formula	symmetry	case	functional	remark	result
RbPrZnSe3	Cmcm	-	ML-DFT (r2SCAN)	-	electronic dielectric permittivity εel (r2SCAN meta-GGA) 5.08
rock-salt NdS(100) on a trigonal SiO2(01-11) substrate	-	-	ML-r2SCAN+rVV10 with HSE06 band edges	this method failed a lab check; 4f levels left out	electron Schottky barrier 2.49 eV
amorphous Al54As46 oxynitride with 12% N	-	-	ML-hybrid DFT (HSE06)	a learned potential made the glass	estimated band gap (tail states included) 4.10 eV
NiSb3O6	P-3	-	ML-r2SCAN+U	-	estimated band gap 1.84 eV
Zn2Si	Cmc21	-	ML-hybrid DFT (HSE06)	-	estimated band gap 0.00 eV
Mg2In3MoS8	C2/m	-	ML-DFT (r2SCAN)	-	shear modulus G 30.3 GPa
RhWGa	Cmcm	(150) facet	ML-DFT (r2SCAN)	-	E_vac − EF 4.61 eV
ScPt3/GaSb(001)	-	-	ML-DFT (r2SCAN)	-	interfacial energy γ 0.48 J/m^2
Al3Ga2Sb4As	P-43m	neutral Ga monovacancy (VGa), Ga-rich chemical potentials	ML-DFT (r2SCAN)	-	energy of formation 2.71 eV
ZrRu on AlGaSb2(110)	-	-	ML-r2SCAN with HSE06 band edges	this method failed a lab check	electron Schottky barrier 0.36 eV
Ag2ZnSiS4	Pc	substitutional F impurity at the S site (FS)	ML-DD-RSH-CAM	further charges may be stable	transition level ε(+/0) measured from the VBM 2.92 eV
F in hcp Co at 650 K	-	-	ML-DFT (r2SCAN)	-	intergranular segregation free energy -1.13 eV
cadmium peroxide	I4/mmm	-	ML-r2SCANh	without LO-TO splitting	top zone-centre optical mode 965 cm-1
Ni(111)–ML SnSe interface	-	-	ML-r2SCAN+rVV10 with HSE06 band edges	this method failed a lab check	electron Schottky barrier 0.59 eV
TaSi2 on CdSe(10-10)	-	-	ML-DFT (r2SCAN)	-	interfacial energy γ 1.58 J/m^2
ZnGa2GeP4	I-42m	substitutional Al impurity at the Zn site (AlZn)	ML-DD-RSH-CAM	further charges may be stable	transition level ε(+/0) measured from the VBM 2.10 eV
Co4In	Cmcm	-	ML-DFT (r2SCAN)	-	E_form 0.13 eV per atom
Cs2YPuPaSe6	P-4	-	ML-r2SCAN+rVV10	without LO-TO splitting	top zone-centre optical mode 203 cm-1
La4CuBi3S11	R3c	-	ML-DFT (r2SCAN)	-	electronic dielectric permittivity εel (r2SCAN meta-GGA) 9.1
amorphous As43La31Ta26 oxide	-	-	an ML model of a learned potential	-	mass per unit volume 5.57 g/cm^3
Y3Ga4Zn4	Immm	neutral Y monovacancy (VY), Y-rich chemical potentials	ML-DFT (r2SCAN)	-	energy of formation 3.59 eV
MgFe2GeS4	I-4	-	ML-DD-r2SCANH with spin-orbit coupling	-	estimated band gap 1.86 eV
Sc3RuC4/SiGe(001)	-	-	ML-DFT (r2SCAN)	-	interfacial energy γ 0.14 J/m^2
KCu2TaSe4	Ama2	-	ML-DFT (r2SCAN)	-	electronic dielectric permittivity εel (r2SCAN meta-GGA) 5.50
Sc3TiO6	R-3	N on O's site	ML-hybrid DFT (HSE06)	further charges may be stable	acceptor ionization energy (0/−) 0.58 eV
GaInSb2	P4_1	-	ML-hybrid DFT (HSE06)	-	optical permittivity ε_opt 14.1
In8Zn	I4/mmm	(301) surface	ML-r2SCAN+rVV10	-	E_surf 0.49 J/m^2
Y0.8Si0.2O1.6 on ML MoTe2	-	-	ML-r2SCAN with hybrid band edges	a learned potential made the glass; this method failed a lab check	conduction band offset (Y0.8Si0.2O1.6 relative to MoTe2) 2.83 eV
YNi3 on Si(001)	-	-	ML-r2SCAN with HSE06 band edges	this method failed a lab check	electron Schottky barrier 0.30 eV
Si0.77Hf0.23O0.8N0.8 glass	-	-	ML-DFT (r2SCAN)	a learned potential made the glass	ε(0) 9.2
64HfO2·16.3La2O3·19.8TiO2 glass	-	-	ML-r2SCAN+rVV10	a learned potential made the glass	Young's modulus 117 GPa
K6LuAl2Cl12F3	Pnma	-	ML-DFT (r2SCAN)	-	effective mass of holes 8.7 m_e